Machine-learning estimates, not calculations

Within estimated HSE, a nearest-neighbor Ti<sub>Zn</sub>–Ga<sub>Zn</sub> pair in B4 zinc(II) oxide (remark: shallow levels aren't counted) is found to have a triple donor level (3+/2+) above E<sub>v</sub> of 1.88 eV.

Within surrogate HSE, a nearest-neighbor F<sub>i</sub>–Na<sub>Zr</sub> pair in baddeleyite (zirconium oxide) (remark: shallow levels aren't counted) is found to have a double acceptor level (-/2-) above E<sub>v</sub> of 1.26 eV.

Interstitial Fe (Fe<sub>i</sub>) diffusion in Al<sub>2</sub>O<sub>3</sub> (aluminium oxide) [C2/m] (θ-phase, charge state 0) was studied in ML-predicted HSE, where its migration barrier equals 0.14 eV.

Within surrogate HSE, a nearest-neighbor F<sub>i</sub>–Cu<sub>i</sub> pair in alpha-quartz silicon dioxide is found to have a binding energy of the complex (energy cost of separating the pair) for Cu<sub>i</sub> (q = +1) + F<sub>i</sub> (q = 0) ⇌ (Cu<sub>i</sub>–F<sub>i</sub>) (q = +1) of 1.93 eV.

A nearest-neighbor Se<sub>Si</sub>–Na<sub>Si</sub> pair in 3C-silicon carbide was studied in ML-predicted HSE, where its binding energy of the complex (energy cost of separating the pair) for Na<sub>Si</sub> (q = -2) + Se<sub>Si</sub> (q = +2) ⇌ (Na<sub>Si</sub>–Se<sub>Si</sub>) (q = 0) equals 2.05 eV.

Within estimated r²SCAN, diffusion of the P<sub>Co</sub>-V<sub>Co</sub> complex in Co (cobalt) [P6<sub>3</sub>/mmc] (hcp) is found to have a migration barrier of 0.82 eV.

Within ML-HSE, Ag on Hf's site next to Al on Hf's site in monoclinic HfO2 [P21/c] is found to have a binding energy of the complex (energy cost of separating the pair) for Ag<sub>Hf</sub> (q = -2) + Al<sub>Hf</sub> (q = -1) ⇌ (Ag<sub>Hf</sub>–Al<sub>Hf</sub>) (q = -3) of 0.35 eV.

Within estimated HSE, interstitial K next to interstitial Ni in diamond cubic Si [Fd-3m] is found to have a binding energy of the complex (energy cost of separating the pair) for E<sub>F</sub> = E<sub>v</sub> + E<sub>g</sub>/2 of 0.04 eV.

Zn on Ge's site next to interstitial O in diamond-cubic Ge [Fd-3m] was studied in surrogate HSE (remark: shallow levels aren't counted), where its double acceptor level (-/2-) below E<sub>c</sub> equals 0.65 eV.

Interstitial Sn (Sn<sub>i</sub>) diffusion in ZnS (zinc(II) sulfide) [F-43m] (zinc-blende, charge state +4) was studied in ML-HSE, where its migration barrier equals 1.78 eV.

A nearest-neighbor Cr<sub>i</sub>–Br<sub>O</sub> pair in rutile titania was studied in ML-predicted HSE, where its binding energy of the complex (energy cost of separating the pair) for neutral defects equals 0.11 eV.

A nearest-neighbor Fe<sub>i</sub>–Zn<sub>Ga</sub> pair in InGaZnO<sub>4</sub> (IGZO) [P2/m] (long-range-ordered alloy) was studied in ML-estimated HSE (remark: shallow levels aren't counted), where its double donor level (2+/+) below E<sub>c</sub> equals 1.67 eV.

Interstitial Mn (Mn<sub>i</sub>) diffusion in GaN (gallium(III) nitride) [P6<sub>3</sub>mc] (wurtzite, charge state +3) was studied in surrogate r²SCAN, where its migration barrier equals 1.38 eV.

Within ML-estimated HSE, a nearest-neighbor Co<sub>i</sub>–V<sub>Ga</sub> pair in ZB gallium(III) arsenide is found to have a binding energy of the complex (energy cost of separating the pair) for V<sub>Ga</sub> (q = -2) + Co<sub>i</sub> (q = +1) ⇌ (V<sub>Ga</sub>–Co<sub>i</sub>) (q = -1) of 1.25 eV.

A nearest-neighbor O<sub>i</sub>–Ge<sub>Hf</sub> pair in HfSiO<sub>4</sub> (hafnium orthosilicate) [I4<sub>1</sub>/amd] was studied in ML-estimated HSE (remark: shallow levels aren't counted), where its transition level (2-/4-) above E<sub>v</sub> equals 5.53 eV.

Within estimated HSE, Y on Si's site next to interstitial H in Si2N2O [Cmc21] is found to have a binding energy of the complex (energy cost of separating the pair) for Y<sub>Si</sub> (q = -1) + H<sub>i</sub> (q = -1) ⇌ (Y<sub>Si</sub>–H<sub>i</sub>) (q = -2) of -0.29 eV.

Interstitial Sn (Sn<sub>i</sub>) diffusion in AlAs (aluminum arsenide) [F-43m] (zinc-blende, charge state +4) was studied in ML-estimated HSE, where its migration barrier equals 2.34 eV.

F on O's site next to interstitial vanadium (V, which isn't a vacancy) in hexagonal La2O3 [P-3m1] was studied in ML-estimated HSE, where its binding energy of the complex (energy cost of separating the pair) for F<sub>O</sub> (q = +1) + vanadium<sub>i</sub> (q = +1) ⇌ (F<sub>O</sub>–vanadium<sub>i</sub>) (q = +2) equals -0.05 eV.

Within estimated HSE, a nearest-neighbor Y<sub>B</sub>–Sc<sub>B</sub> pair in h-boron nitride [P6<sub>3</sub>/mmc] (remark: shallow levels aren't counted) is found to have a donor level (+/0) above E<sub>v</sub> of 1.3 eV.

Within ML-predicted HSE, a nearest-neighbor Ta<sub>Zr</sub>–C<sub>O</sub> pair in HfZrO<sub>4</sub> (HZO) [Pc] (long-range-ordered alloy) is found to have a binding energy of the complex (energy cost of separating the pair) for C<sub>O</sub> (q = -2) + Ta<sub>Zr</sub> (q = -1) ⇌ (C<sub>O</sub>–Ta<sub>Zr</sub>) (q = -3) of 0.31 eV.

A nearest-neighbor Li<sub>Ga</sub>–Ba<sub>Ga</sub> pair in monoclinic gallia was studied in ML-predicted HSE (remark: shallow levels aren't counted), where its acceptor level (0/-) above E<sub>v</sub> equals 1.74 eV.

P on As's site next to interstitial F in CuAu-I ordered InGaAs2 [P-4m2] (an ordered alloy) was studied in estimated HSE, where its binding energy of the complex (energy cost of separating the pair) for neutral defects equals 0.23 eV.

A nearest-neighbor K<sub>i</sub>–Be<sub>Al</sub> pair in w-aluminum nitride was studied in ML-estimated HSE, where its binding energy of the complex (energy cost of separating the pair) for Be<sub>Al</sub> (q = 0) + K<sub>i</sub> (q = +1) ⇌ (Be<sub>Al</sub>–K<sub>i</sub>) (q = +1) equals 0.58 eV.

Within ML-HSE, C migration by the vacancy mechanism in ZnTe [F-43m] (zinc-blende, on Te's site, paired with a vacancy of Te, charge 0) is found to have a migration barrier of 1.96 eV.

N on Sb's site next to interstitial Cr in zinc-blende GaSb [F-43m] was studied in ML-HSE (remark: shallow levels aren't counted), where its donor level (+/0) above E<sub>v</sub> equals 0.3 eV.

Within surrogate r²SCAN, diffusion of the Be<sub>Sc</sub>-V<sub>Sc</sub> complex in Sc<sub>2</sub>O<sub>3</sub> (scandium(III) oxide) [Ia-3] (bixbyite, charge state -4) is found to have a migration barrier of 1.97 eV.

A nearest-neighbor Re<sub>W</sub>–Br<sub>Se</sub> pair in 2H-tungsten diselenide was studied in ML-HSE, where its binding energy of the complex (energy cost of separating the pair) for Br<sub>Se</sub> (q = +1) + Re<sub>W</sub> (q = 0) ⇌ (Br<sub>Se</sub>–Re<sub>W</sub>) (q = +1) equals 0.03 eV.

Within surrogate HSE, a nearest-neighbor Li<sub>i</sub>–Se<sub>P</sub> pair in zinc blende indium(III) phosphide [F-43m] is found to have a binding energy of the complex (energy cost of separating the pair) for Se<sub>P</sub> (q = +1) + Li<sub>i</sub> (q = +1) ⇌ (Se<sub>P</sub>–Li<sub>i</sub>) (q = +2) of -0.4 eV.

A nearest-neighbor Li<sub>i</sub>–Br<sub>O</sub> pair in rock salt magnesia was studied in ML-estimated HSE, where its binding energy of the complex (energy cost of separating the pair) for Br<sub>O</sub> (q = -1) + Li<sub>i</sub> (q = +1) ⇌ (Br<sub>O</sub>–Li<sub>i</sub>) (q = 0) equals 0.85 eV.

Within ML-estimated HSE, B on Ge's site next to Mg on Ge's site in rutile GeO2 [P42/mnm] is found to have a binding energy of the complex (energy cost of separating the pair) for E<sub>F</sub> = E<sub>v</sub> + E<sub>g</sub>/2 of -0.38 eV.

A nearest-neighbor Na<sub>i</sub>–As<sub>C</sub> pair in diamond (carbon) was studied in ML-estimated HSE, where its binding energy of the complex (energy cost of separating the pair) for As<sub>C</sub> (q = 0) + Na<sub>i</sub> (q = +1) + e⁻ ⇌ (As<sub>C</sub>–Na<sub>i</sub>) (q = 0) equals 1.62 eV.

A nearest-neighbor Te<sub>S</sub>–Ta<sub>Mo</sub> pair in 2H-molybdenum(IV) sulfide [P6<sub>3</sub>/mmc] was studied in ML-HSE, where its binding energy of the complex (energy cost of separating the pair) for p-type limit, E<sub>F</sub> = E<sub>v</sub> equals 0.23 eV.